Surrogate-model predictions

{"compound": "PrSF (001) [P4/nmm] with a Ru4Si3 (001) [Pnma] overlayer", "method": "ML-estimated r2SCAN+rVV10", "remark": "this method failed a lab check: work of separation", "work of separation (WoS) [J m⁻²]": 1.5}
{"compound": "Bi2Se3 (0001) [R-3m] with a Cu2GeTe3 (010) [Imm2] overlayer", "method": "ML-estimated r2SCAN+rVV10", "remark": "this method failed a lab check: work of separation", "work of separation (WoS) [J m⁻²]": 0.24}
{"compound": "I4/mmm WSi2(001) on P-3m1 Pr2O2Se(01-11)", "method": "ML-estimated r2SCAN+rVV10", "remark": "this method failed a lab check: work of separation", "work of separation (WoS) [J m⁻²]": 1.45}
{"compound": "K (110)–Sn-terminated Zr2SnC (0001) interface", "method": "ML-estimated r2SCAN+rVV10", "remark": "this method has passed no lab check, and failed one on pairs that react", "interfacial cleavage energy [J m⁻²]": 1.42}
{"compound": "ZnS (100) [F-43m] with a MnAs (10-10) [P63/mmc] overlayer", "method": "ML-estimated r2SCAN+rVV10", "remark": "this method failed a lab check: work of separation", "work of separation (WoS) [J m⁻²]": 0.75}
{"compound": "SiS2 (100) [Ibam] with a Li2O (111) [Fm-3m] overlayer", "method": "ML-estimated r2SCAN+rVV10", "work of separation (WoS) [J m⁻²]": 0.19}
{"compound": "I4/mmm In(001) on P-421m AgYTe2(001)", "method": "ML-estimated r2SCAN+rVV10", "remark": "this method failed a lab check: work of separation", "work of separation (WoS) [J m⁻²]": 0.51}
{"compound": "PrH2 (111) [Fm-3m] with a FePt (001) [P4/mmm] overlayer", "method": "ML-estimated r2SCAN+rVV10", "work of separation (WoS) [J m⁻²]": 3.25}